* tetragonal Ti3BeMo24RuPt2 (P4/mmm, No. 123): ML-r2SCAN ΔH_f -0.12 eV/atom